Estimates, from a fitted model

# ML-estimated highest phonon frequency [cm⁻¹]; ML-estimated thermal conductivity [W/m·K]
PCoMo0.5W0.5O7, 1300 2.69
RbSm(SO4)2 (#60), 1200 1.60
NaGaH2CO5, 3100 1.75
InIO, 570 2.81
PCrSeO7, 1200 4.67
I2Cr2O11, 990 1.80
TaSiP, 470 19.0
BaSm2MnO6 (#14), 670 1.62